Neural-network predictions for materials that may not exist (not simulated directly)

Formula, Symmetry, System, Functional, Result
Zn2Te3, C2/m, at T = 300 K, ML-r²SCAN+rVV10, κ_L (isotopically pure) 1.41 W/m·K
NaSr2GeN2I3, Fd-3m, at T = 300 K, ML-r2SCAN, κ_L (isotopically pure) 0.87 W/m·K
AgNa3O2, P42/mnm, -, ML-r2SCAN, "directionally averaged lattice thermal conductivity κ_l at room temperature for a monoisotopic composition (Peierls–Boltzmann equation, r2SCAN) 3.3 W/m·K"
VYSe2S2, P-1, temperature: 300, ML-r²SCAN+rVV10, "directionally averaged lattice thermal conductivity κ_l at room temperature for a monoisotopic composition (Peierls–Boltzmann equation, r2SCAN) 1.79 W/m·K"
Hf3GeO8, P-43m, -, ML-r2SCAN, "directionally averaged lattice thermal conductivity κ_l at room temperature for a monoisotopic composition (Peierls–Boltzmann equation, r2SCAN) 7.3 W/m·K"
Ca3Y2Sb4, R3, at 300 K, ML-r²SCAN+rVV10, κ_L (isotopically pure) 1.73 W/m·K
Ag2HgSiTe3S, Cm, at 300 K, ML-r²SCAN+rVV10, κ_L (isotopically pure) 0.36 W/m·K
Ga3InTl4Se12, R-3m, -, ML-r²SCAN+rVV10, "directionally averaged lattice thermal conductivity κ_l at room temperature for a monoisotopic composition (Peierls–Boltzmann equation, r2SCAN) 0.50 W/m·K"
W6BeS12, R3, temperature: 300, ML-r2SCAN, "directionally averaged lattice thermal conductivity κ_l at room temperature for a monoisotopic composition (Peierls–Boltzmann equation, r2SCAN) 26.3 W/m·K"
Sc2CdS4, Imma, at T = 300 K, ML-r²SCAN+rVV10, κ_L (isotopically pure) 5.6 W/m·K
AgSc3SiS7, P63, at T = 300 K, ML-r2SCAN, κ_L (isotopically pure) 1.66 W/m·K
BaSnAs2O8, P-3, at T = 300 K, ML-r2SCAN, κ_L (isotopically pure) 1.65 W/m·K
PuNp3Na4S8, P-62c, at T = 300 K, ML-r2SCAN, κ_L (isotopically pure) 2.34 W/m·K
antiperovskite Mg3SbN, -, at T = 300 K, ML-r2SCAN, κ_L (isotopically pure) 8.9 W/m·K
CdGe6Te7, R3, temperature: 300, ML-r²SCAN+rVV10, "directionally averaged lattice thermal conductivity κ_l at room temperature for a monoisotopic composition (Peierls–Boltzmann equation, r2SCAN) 0.95 W/m·K"
Ga5Sb3Te3, Cm, -, ML-r2SCAN, "directionally averaged lattice thermal conductivity κ_l at room temperature for a monoisotopic composition (Peierls–Boltzmann equation, r2SCAN) 6.4 W/m·K"
CaP2, P21/c, at T = 300 K, ML-r²SCAN+rVV10, κ_L (isotopically pure) 2.29 W/m·K
MnSb6O20P4, P-1, at T = 300 K, ML-r2SCAN, κ_L (isotopically pure) 1.15 W/m·K
LuBiS3, R3c, -, ML-r2SCAN, "directionally averaged lattice thermal conductivity κ_l at room temperature for a monoisotopic composition (Peierls–Boltzmann equation, r2SCAN) 2.03 W/m·K"
Ba8Na5RbO11, P-1, at T = 300 K, ML-r2SCAN, κ_L (isotopically pure) 1.35 W/m·K
Zn3SO6, R-3, at T = 300 K, ML-r²SCAN+U, κ_L (isotopically pure) 3.04 W/m·K
CoY2O4, Fd-3m, at T = 300 K, ML-r2SCAN, κ_L (isotopically pure) 13.3 W/m·K
MgSb2S4, Pnma, -, ML-r2SCAN, "directionally averaged lattice thermal conductivity κ_l at room temperature for a monoisotopic composition (Peierls–Boltzmann equation, r2SCAN) 1.51 W/m·K"
Cu2RbSbTe4, I-42m, at T = 300 K, ML-r2SCAN, κ_L (isotopically pure) 0.82 W/m·K